A fitted model's guesses for materials that may not exist

ML-r²SCAN run on crystalline MoScN2 on amorphous ZrO2 (remark: a learned potential made the glass) finished: unrelaxed work of separation = 2.20 J m-2
ML-r²SCAN run on a-SiO₂/a-HfO₂ interface with Y–Gd oxide interlayer (cation ratio 75:25) (remark: a learned potential made the glass; this method failed a lab check; the HfO2 is largely crystalline) finished: threshold voltage shift = -0.410 V
ML-r²SCAN run on Sn₁₆Ag₃₅Nb₃Hf₃ (Amm2, orthorhombic) finished: predicted bandgap energy = 0.00 eV
ML-r2SCAN+rVV10 run on Ru(0001) on Ta-ended Ta2B(001) (CuAl2 structure) (remark: this method failed a lab check) finished: ideal work of separation = 5.88 J m-2
ML-r²SCAN run on Mn2Fe6Ag3Mo (Pmma) finished: E_form = 0.19 eV per atom
ML-r²SCAN run on ZrOs on β-Ga2O3(-201) finished: γ_int = -1.19 J m-2
ML-r2SCAN with HSE06 band edges run on Sr₂ZnO₆Se (Pnma, orthorhombic), oxygen vacancy (V_{O}), growth conditions giving the lowest defect formation energy (remark: further charges may be stable) finished: formation energy ΔE_f with the Fermi level at the center of the bandgap = 0.68 eV
ML-r2SCAN+rVV10 run on glassy Co₄₃C₄₇H₁₀ (1.727 g/cm3) (remark: a learned potential made the glass) finished: formation energy = 0.51 eV per atom
ML-r²SCAN run on CuLi₇Te₂O₁₀ (P1̄, triclinic), (001) slab, from the bulk band edges finished: E_vac − E_VBM = 4.03 eV
ML-r²SCAN run on CoIr₂Sb (P2₁/m, monoclinic), neutral antimony vacancy (V_{Sb}), Sb-rich finished: formation enthalpy = 2.37 eV
ML-r²SCAN run on GaBeCuTeS₂ (Cc, monoclinic) finished: r2SCAN high-frequency relative permittivity = 7.63
ML-r²SCAN run on silver orthovanadate (Ag₃VO₄) (Pmn2₁, orthorhombic), (310) slab finished: E_vac − E_VBM = 5.80 eV
ML-HSE run on MgBaTe₂O₇ (Ama2, orthorhombic), fluorine substituting for oxygen (F_{O}) (remark: further charges may be stable) finished: (+/0) defect level above the top of the valence band = 2.73 eV
ML-r2SCAN+rVV10 run on Mg₁₈H₁₂CuIN₆O₂ (P1̄, triclinic) finished: bulk modulus K = 60 GPa
ML-r2SCAN+rVV10 with HSE06 band edges run on Sb(0001) on Sn-ended SrSnO3(010) (orthorhombic perovskite structure) finished: Schottky barrier to the conduction band = 1.05 eV
ML-RPBE run on BaYCuS3 (Cmcm), (130) surface finished: DFT-RPBE adsorption energy E_ads of O = 1.55 eV
ML-r²SCAN run on La2PtO5 (P-1), (001) surface, from the bulk band edges finished: E_vac − E_VBM = 4.69 eV
ML-HSE run on Sb7YO12 (Cm) finished: electronic contribution to the dielectric constant = 4.35
ML-r2SCAN with HSE06's shift run on glassy As₃₂Te₃₂Se₁₁S₂₅ (remark: a learned potential made the glass; this method failed a lab check) finished: predicted Tauc bandgap E_g = 1.03 eV
ML-HSE run on dysprosium orthoniobate (DyNbO₄) (P1, triclinic), nitrogen substituting for oxygen (N_{O}) (remark: further charges may be stable; 4f levels left out) finished: acceptor ionization energy (0/−) = 1.90 eV
ML-r2SCAN with HSE06 band edges run on Cu₂SrO₂ (I4₁/amd, tetragonal), nitrogen substituting for oxygen (N_{O}) (remark: further charges may be stable) finished: (+/0) defect level above the top of the valence band = 0.42 eV
an ML model of a dielectric-dependent hybrid with spin–orbit coupling run on LaLuₓY₁₋ₓO₃ (x = 0.75)/LaScO₃ heterostructure, (001) orientation, at the in-plane lattice constant of Ba₀.₅Pb₀.₅ZrO₃ (remark: this method failed a lab check) finished: valence-band offset (LaLu₀.₇₅Y₀.₂₅O₃ minus LaScO₃) = 0.24 eV
ML-r²SCAN run on glassy (In₂O₃)₀.₄₃(Nb₂O₅)₀.₃₂(Y₂O₃)₀.₂₅ (remark: a learned potential made the glass) finished: dielectric constant κ (static) = 19.7
ML-r2SCAN+rVV10 with HSE06 band edges run on rhombohedral Ti₂O₃ (0001) on a tetragonal Ba₃In₂O₆ (001) substrate (remark: this method failed a lab check) finished: Schottky barrier to the conduction band = -0.44 eV